Machine-learning estimates, not calculations

Q: What does ML-predicted r2SCAN+rVV10 give for a film of SrCN₂(011̄2) [R3̄m] on SnS(100) [Pnma]?
A: The work of separation per unit area is 0.39 J/m^2.

Q: What does ML-predicted r2SCAN+rVV10 give for a film of Rh(111) [Fm3̄m] on Nb₄AlC₃(0001) [P6₃/mmc]?
A: The work of separation per unit area is 5.77 J/m^2.

Task: estimate the ML-predicted r2SCAN+rVV10 result for a film of Co₂MnSi(111) [Fm3̄m] on In(110) [I4/mmm].
Answer: work of separation per unit area 2.78 J/m^2

Task: estimate the ML-predicted r2SCAN+rVV10 result for a film of CuCl(110) [F4̄3m] on La₂Hf₂O₇(110) [Fd3̄m].
Answer: work of separation per unit area 0.58 J/m^2

Q: What does ML-predicted r2SCAN+rVV10 give for the N-terminated ε-Fe2N-type Ta₂N(1̄21̄1)/CuZn(110) interface (remark: this method has passed no lab check, and failed one on pairs that react)?
A: The interface separation energy is 2.64 J/m^2.

Q: What does ML-predicted r2SCAN+rVV10 give for a film of TiSi(001) [Pnma] on InSe(0001) [P6̄m2] (remark: this method failed a lab check: work of separation)?
A: The work of separation per unit area is 0.68 J/m^2.

Q: What does ML-predicted r2SCAN+rVV10 give for a film of CuS₂(110) [Pa3̄] on Ga₂AsP(001) [P4̄m2] [zincblende (100)] (remark: this method failed a lab check: work of separation)?
A: The work of separation per unit area is 0.98 J/m^2.

Q: What does ML-predicted r2SCAN+rVV10 give for the pseudobrookite-type Ta₃N₅(110)/Na(110) interface (remark: this method failed its lab check)?
A: The interface separation energy is 1.04 J/m^2.

Task: estimate the ML-predicted r2SCAN+rVV10 result for Pnma TiSi(110) on Im-3m Nb(110).
Answer: work of separation per unit area 3.6 J/m^2

Q: What does ML-predicted r2SCAN+rVV10 give for a film of NbB(001) [Cmcm] on Y₂C(0001) [R3̄m]?
A: The work of separation per unit area is 2.77 J/m^2.

Task: estimate the ML-predicted r2SCAN+rVV10 result for a film of Ni₂In₃(011̄1) [P3̄m1] on Ba₅Sb₄(100) [Cmce] (remark: this method failed a lab check: work of separation).
Answer: work of separation per unit area 1.3 J/m^2

Q: What does ML-predicted r2SCAN+rVV10 give for a film of MoP(0001) [P6̄m2] on Cu₃Al(001) [Pmmn]?
A: The work of separation per unit area is 3.94 J/m^2.

Task: estimate the ML-predicted r2SCAN+rVV10 result for a film of V₃S(110) [I4̄2m] on Pd₃S(001) [Cmcm].
Answer: work of separation per unit area 2.92 J/m^2

Task: estimate the ML-predicted r2SCAN+rVV10 result for a film of ZrS₂(0001) [P3̄m1] on BiF₃(100) [Pnma].
Answer: work of separation per unit area 0.28 J/m^2

Task: estimate the ML-predicted r2SCAN+rVV10 result for a film of Cr₃C₂(001) [Pnma] on CsAu(110) [Pm3̄m] (remark: this method failed a lab check: work of separation).
Answer: work of separation per unit area 1.26 J/m^2

Task: estimate the ML-predicted r2SCAN+rVV10 result for Im-3m Mo(111) on R-3m Bi2GeTe4(0001) (remark: this method failed a lab check: work of separation).
Answer: work of separation per unit area 2.06 J/m^2

Task: estimate the ML-predicted r2SCAN+rVV10 result for Fm-3m NiSi2(110) on I-42d CuGaS2(101) (remark: this method failed a lab check: work of separation).
Answer: work of separation per unit area 1.08 J/m^2

Task: estimate the ML-predicted r2SCAN+rVV10 result for a film of Nb₃B₂(100) [P4/mbm] on MgI₂(011̄1) [P3̄m1] (remark: this method failed a lab check: work of separation).
Answer: work of separation per unit area 1.22 J/m^2

Q: What does ML-predicted r2SCAN+rVV10 give for a film of SiGe(110) [F4̄3m] on CaSnO₃(101̄4) [R3̄]?
A: The work of separation per unit area is 2.14 J/m^2.

Task: estimate the ML-predicted r2SCAN+rVV10 result for P63/mmc Mo2GaC(0001) on Pa-3 PdSb2(111).
Answer: work of separation per unit area 3.24 J/m^2

Task: estimate the ML-predicted r2SCAN+rVV10 result for a film of CuAlO₂(011̄2) [R3̄m] on TlInTe₂(110) [I4/mcm].
Answer: work of separation per unit area 0.63 J/m^2

Task: estimate the ML-predicted r2SCAN+rVV10 result for a film of MgAu(111) [Pm3̄m] on Zr₂Ni(110) [I4/mcm].
Answer: work of separation per unit area 2.95 J/m^2

Q: What does ML-predicted r2SCAN+rVV10 give for a film of NbRh₃(110) [Pm3̄m] on Ta₃AlC₂(0001) [P6₃/mmc]?
A: The work of separation per unit area is 5.69 J/m^2.

Task: estimate the ML-predicted r2SCAN+rVV10 result for a film of ZrRh₃(110) [Pm3̄m] on InGaN₂(010) [Pmc2₁] [wurtzite (10-10)] (remark: this method failed a lab check: work of separation).
Answer: work of separation per unit area 3.28 J/m^2

Task: estimate the ML-predicted r2SCAN+rVV10 result for a film of PrPt₂(110) [Fd3̄m] on BaSe(100) [Fm3̄m] (remark: this method failed a lab check: work of separation).
Answer: work of separation per unit area 1.14 J/m^2

Task: estimate the ML-predicted r2SCAN+rVV10 result for a film of LiPd(0001) [P6̄m2] on ZrPtGe(100) [Pnma].
Answer: work of separation per unit area 3.73 J/m^2

Task: estimate the ML-predicted r2SCAN+rVV10 result for Fm-3m Pt(100) on Cmcm ScSi(001).
Answer: work of separation per unit area 4.91 J/m^2

Task: estimate the ML-predicted r2SCAN+rVV10 result for Pm-3m SrTl(110) on Pnma HfSi(001).
Answer: work of separation per unit area 1.61 J/m^2

Q: What does ML-predicted r2SCAN+rVV10 give for a film of InI(001) [Cmcm] on ZnCl₂(010) [Pna2₁]?
A: The work of separation per unit area is 0.39 J/m^2.

Task: estimate the ML-predicted r2SCAN+rVV10 result for a film of SrZnO₂(001) [Pnma] on TlBr(110) [Pm3̄m].
Answer: work of separation per unit area 0.95 J/m^2

Task: estimate the ML-predicted r2SCAN+rVV10 result for P4/mmm TiAlN2(110) [rock salt (100)] on R-3m PdCoO2(0001).
Answer: work of separation per unit area 4.16 J/m^2

Q: What does ML-predicted r2SCAN+rVV10 give for P42/n Hf3Ge(100) on Pm-3m NbRh3(100)?
A: The work of separation per unit area is 4.97 J/m^2.